# A fitted model's guesses for possibly hypothetical materials (not first-principles results)

La2Y2Mg7Ge6 in C2/m, (010) surface | ML-r2SCAN | surface energy 0.97 J/m²